Neural-network predictions for known or invented materials (not calculations)

When Pb₄Y₂Fe₂O₁₁ (lead yttrium iron oxide) (P1̄) is calculated with ML-r2SCAN+U, the Poisson ratio is 0.30.